Estimates, from a fitted model

The ML-estimated shear modulus of Zn₂Si₀.₄₉Sn₀.₅Sb₀.₀₀₀₂Bi₀.₀₀₉₈ is generally given as 34.4 GPa.
The ML-estimated shear modulus of HfRh₀.₀₃Ti₀.₉₇ is generally given as 41.3 GPa.